ML-DFT (r2SCAN) gives Al<sub>4</sub>MoTi<sub>4</sub>V<sub>7</sub> (space group P-42m) a shear modulus μ of 57 GPa.

ML-DFT (r2SCAN) gives the dilute limit of Ca doping in Sn (space group Fd-3m) a solution enthalpy referenced to the pure solute element of -0.2 eV.

ML-hybrid DFT (HSE06) gives the AsO<sub>4</sub>SbZn (111) surface (space group Pbam) (from the bulk band edges) a VBM depth below vacuum of 6.6 eV.

ML-DFT (r2SCAN) gives the Al<sub>2</sub>Au<sub>5</sub>Fe<sub>2</sub>Zr<sub>2</sub> (010) surface (space group Pbam) a specific surface energy of 1.4 J m-2.

ML-r2SCAN+U gives alluaudite-type AgAs<sub>3</sub>H<sub>2</sub>Mn<sub>3</sub>O<sub>12</sub> a conduction-band effective mass of 0.4 m_0.

ML-r2SCAN with HSE06 band edges predicts that an aluminum-for-silicon substitution (Al<sub>Si</sub>) in In<sub>2</sub>O<sub>7</sub>Si<sub>2</sub> (space group C2/m) (remark: further charges may be stable) has a charge-state transition level (0/-1) referenced to the VBM of 1.4 eV.

ML-r2SCAN+rVV10 gives Cl<sub>4</sub>Rb<sub>2</sub>Zn (space group Pnma) a conduction-band effective mass of 0.5 m_0.

ML-DFT (r2SCAN) gives Si(100) contacted by MoNi<sub>4</sub>, with segregated Ge a γ<sub>int</sub> of -0.4 J m-2.